Estimates for ideal, clean interfaces

Crystal, Method, Remark, Work of separation [J/m²]
I41md NbP(001) on I-42m Cu2HgGeS4(001), ML-predicted r2SCAN+rVV10, this method failed a lab check: work of separation, 2.51
rock-salt ThSe (100)/phase III KNO3 (11-20) junction, ML-predicted r2SCAN+rVV10, this method failed a lab check: work of separation, 1.09
PtCoO2 (01−12) covered by Pb (111), ML-predicted r2SCAN+rVV10, "this method has passed no lab check, and failed one on pairs that react", 1.32
monoclinic GaTe (20-1)/cubic GaSb (100) junction, ML-predicted r2SCAN+rVV10, -, 0.21
tetragonal TiAlN2 (001) [rock salt (100)]/hexagonal YGa2 (0001) junction, ML-predicted r2SCAN+rVV10, -, 2.13
tetragonal Co2B (101)/fergusonite NdNbO4 (010) junction, ML-predicted r2SCAN+rVV10, this method failed a lab check: work of separation, 1.27
CsCl-type TbZn (100)/pyrochlore Gd2Ti2O7 (100) junction, ML-predicted r2SCAN+rVV10, this method failed a lab check: work of separation, 2.14
tetragonal Ba2SnO4 (001)/cubic LiCl (100) junction, ML-predicted r2SCAN+rVV10, -, 0.35
rhombohedral ZnSnF6 (01-12)/rhombohedral B6As (10-11) junction, ML-predicted r2SCAN+rVV10, -, 1.72
B-terminated ZrB2 (0001) covered by Ba (110), ML-predicted r2SCAN+rVV10, "this method has passed no lab check, and failed one on pairs that react", 3.19
hexagonal Nb2GaC (0001)/orthorhombic Y4C5 (100) junction, ML-predicted r2SCAN+rVV10, -, 2.35
bcc Li (100)/orthorhombic ScGe2 (010) junction, ML-predicted r2SCAN+rVV10, -, 2.32
orthorhombic PdGe (111)/fcc Au (110) junction, ML-predicted r2SCAN+rVV10, -, 2.3
P21/m TaSe3(001) on R-3m BaTiF6(01-12), ML-predicted r2SCAN+rVV10, this method failed a lab check: work of separation, 0.22
cubic NaBr (100)/α-SrBr2 (001) junction, ML-predicted r2SCAN+rVV10, -, 0.27
hexagonal ZrB2 (10-11)/cubic KCl (100) junction, ML-predicted r2SCAN+rVV10, this method failed a lab check: work of separation, 0.45